Approximate values from a learned model for real and hypothetical materials (not calculations):

When intermetallic Y3MgPd3 [Cmcm, orthorhombic] is calculated with ML-DFT-r2SCAN, the ρ·λ is 19 ×10⁻¹⁶ Ω m².
When Si2Sb3 [R-3c, rhombohedral] is calculated with ML-DFT-r2SCAN, the ρ·λ is 28 ×10⁻¹⁶ Ω m².
We ran ML-DFT-r2SCAN on Sc3Fe2InGe3 [Amm2] and found that its ρ·λ is 38 ×10⁻¹⁶ Ω m².
When Nb24Hg6Te2Pd3N4 [C2] is calculated with ML-DFT-r2SCAN, the ρ·λ is 31 ×10⁻¹⁶ Ω m².
We ran ML-r²SCAN+rVV10 on La8PAs4O3 [R-3m, rhombohedral] and found that its ρ·λ is 28 ×10⁻¹⁶ Ω m².
We ran ML-DFT-r2SCAN on intermetallic K2Mg [P6/mmm, hexagonal] and found that its ρ·λ is 22 ×10⁻¹⁶ Ω m².
We ran ML-DFT-r2SCAN on PdCu4 [Cmmm] and found that its ρ·λ is 9 ×10⁻¹⁶ Ω m².
We ran ML-DFT-r2SCAN on intermetallic Ba2LaRh4Sn3 [P-4m2, tetragonal] and found that its ρ·λ is 27 ×10⁻¹⁶ Ω m².
When Au2Ni [Fm-3m] is calculated with ML-DFT-r2SCAN, the ρ·λ is 9 ×10⁻¹⁶ Ω m².
When Si6BiSb2Pd8Rh16 [Cm, monoclinic] is calculated with ML-DFT-r2SCAN, the ρ·λ is 19 ×10⁻¹⁶ Ω m².
We ran ML-DFT-r2SCAN on intermetallic NbPd6Ga [P4/mmm, tetragonal] and found that its ρ·λ is 41 ×10⁻¹⁶ Ω m².
We ran ML-DFT-r2SCAN on intermetallic CaAuIn6 [P4/mmm, tetragonal] and found that its ρ·λ is 20 ×10⁻¹⁶ Ω m².
When ScSb3S4O2 [P4/mmm, tetragonal] is calculated with ML-r²SCAN+rVV10, the ρ·λ is 125 ×10⁻¹⁶ Ω m².
We ran ML-DFT-r2SCAN on Hg4Te3S [I-42m, tetragonal] and found that its ρ·λ is 606 ×10⁻¹⁶ Ω m².
We ran ML-DFT-r2SCAN on Ca4CuSi8Rh10 [Pm, monoclinic] and found that its ρ·λ is 25 ×10⁻¹⁶ Ω m².
When NbSbSe3 [P6_3/mmc, hexagonal] is calculated with ML-r²SCAN+rVV10, the ρ·λ is 41 ×10⁻¹⁶ Ω m².